Estimates, from a fitted model

# ML-estimated band-gap energy [eV]; ML-estimated Debye θ [kelvin]; ML-estimated bulk modulus B [GPa]; ML-estimated formation enthalpy [eV per atom]
Tm0.95In0.05V2BiO8, 2.61 350 111 -2.5
InTe0.8Se0.2, 0.48 170 34.5 -0.42
Er2O14SW4, 2.90 300 80 -2.6
Cu6Si3Hg3Se13, 1.24 220 67 -0.36
Cs2SnI4.87Br1.13, 1.41 100 10.4 -1.1
Ba9Zr3Sn2S19, 2.03 250 48.2 -2.0
LiSc2AuO4.75Ag0.25, 2.90 400 140 -2.6
As2SiSr, 1.44 250 51 -0.73
CeCoS3Sr, 1.18 280 57 -1.9
As2C2MgS2, 2.56 250 25.6 -0.11
Mg1.55Ti0.45N2, 2.73 680 127 -1.1
H9Pb2C4Br2PO2, 2.73 190 16.9 -0.36
LuVSe2O8, 2.62 350 59 -2.0
LiAu3OSe4 (P-43m), 0.90 150 41.9 -0.29
MgSn0.75Si0.25As2, 1.33 280 59 -0.38
Rb3Ta2AsB11, 1.44 490 112 -0.42